According to ML-r2SCAN+rVV10 with HSE06 band edges, BaMg2As2 (0001) on orthorhombic BiVO4 (010) has a hole barrier from BaMg2As2 into BiVO4 of 2.9 eV.